Neural-network predictions (not calculations)

ML-DFT (PBEsol) run on Zr25Al2GeO52 (P2), (010) surface finished: surface energy = 1.3 J/m²